Surrogate-model predictions

At the surrogate r²SCAN+rVV10 level, I4/mcm Ta2Si(101) on R-3m Sr2NI(10-14) (remark: this method failed a lab check: work of separation) shows a work of separation of 1.41 J m⁻².
According to surrogate r²SCAN+rVV10, TaRuSb (110) (F-43m) deposited on Ca2Ta2O7 (110) (Fd-3m) has a work of separation of 1.18 J m⁻².
At the surrogate r²SCAN+rVV10 level, Zr3AlN (001) (Cmcm) deposited on Ag3Sn (001) (Pmmn) shows a work of separation of 2.28 J m⁻².
At the surrogate r²SCAN+rVV10 level, P212121 BeO2H2(011) on Fm-3m Li2Te(111) shows a work of separation of 0.51 J m⁻².
At the surrogate r²SCAN+rVV10 level, Cr(110) on WSi-ended W5Si3(110) (W5Si3 structure) (remark: this method has passed no lab check, and failed one on pairs that react) shows a work of separation of 4.61 J m⁻².
At the surrogate r²SCAN+rVV10 level, Cu(111) on HfO2(210) (polar orthorhombic hafnia structure) (remark: this method failed a lab check: a work of adhesion's change between two substrates) shows a work of separation of 1.17 J m⁻².
According to surrogate r²SCAN+rVV10, Mo2C (010) (Pbcn) deposited on Cu (100) (Fm-3m) has a work of separation of 3.59 J m⁻².
According to surrogate r²SCAN+rVV10, WN (10-10) (P-6m2) deposited on Pb (100) (Fm-3m) has a work of separation of 0.68 J m⁻².
At the surrogate r²SCAN+rVV10 level, SnO2 (110) (P42/mnm) deposited on LaOCl (001) (P4/nmm) shows a work of separation of 0.55 J m⁻².
According to surrogate r²SCAN+rVV10, LiTl (111) (Pm-3m) deposited on TbN (100) (Fm-3m) (remark: this method failed a lab check: work of separation) has a work of separation of 1.11 J m⁻².
According to surrogate r²SCAN+rVV10, Ti2N (111) (P42/mnm) deposited on ZrTe (10-10) (P-6m2) has a work of separation of 1.75 J m⁻².
According to surrogate r²SCAN+rVV10, WSe2 (0001) (P63/mmc) deposited on InF3 (11-20) (R-3c) has a work of separation of 0.32 J m⁻².
At the surrogate r²SCAN+rVV10 level, CoB (001) (Pnma) deposited on TiN (100) (Fm-3m) shows a work of separation of 2.64 J m⁻².
According to surrogate r²SCAN+rVV10, R3m MoS2(0001) on P-3m1 MgBr2(0001) has a work of separation of 0.22 J m⁻².
At the surrogate r²SCAN+rVV10 level, FePt (101) (P4/mmm) deposited on CaAl4O7 (100) (C2/c) (remark: this method failed a lab check: work of separation) shows a work of separation of 0.8 J m⁻².
According to surrogate r²SCAN+rVV10, KLaO2 (0001) (R-3m) deposited on GeSe (100) (Pnma) has a work of separation of 0.23 J m⁻².
At the surrogate r²SCAN+rVV10 level, Pm-3m SrTiO3(100) on C2/c Y2MoO6(100) shows a work of separation of 1.49 J m⁻².
At the surrogate r²SCAN+rVV10 level, PrB6 (111) (Pm-3m) deposited on CaNb2O4 (010) (Pbcm) (remark: this method failed a lab check: work of separation) shows a work of separation of 1.35 J m⁻².
At the surrogate r²SCAN+rVV10 level, TiAl (001) (P4/mmm) deposited on NaI (110) (Fm-3m) (remark: this method failed a lab check: work of separation) shows a work of separation of 0.72 J m⁻².
At the surrogate r²SCAN+rVV10 level, Ag (001) bonded to MoN (0001) (remark: this method has passed no lab check, and failed one on pairs that react) shows a work of separation of 1.87 J m⁻².
At the surrogate r²SCAN+rVV10 level, PrPt2 (100) (Fd-3m) deposited on NbP (103) (I41md) shows a work of separation of 2.77 J m⁻².
According to surrogate r²SCAN+rVV10, VTc (111) (Pm-3m) deposited on Bi2Ir2O7 (111) (Fd-3m) has a work of separation of 3.79 J m⁻².
At the surrogate r²SCAN+rVV10 level, RuB2 (001) (Pmmn) deposited on LaSb (100) (Fm-3m) shows a work of separation of 2.76 J m⁻².
At the surrogate r²SCAN+rVV10 level, Pt3Sn (111) bonded to Sc2Si2O7 (110) (remark: this method failed a lab check: a work of adhesion's change between two substrates) shows a work of separation of 0.71 J m⁻².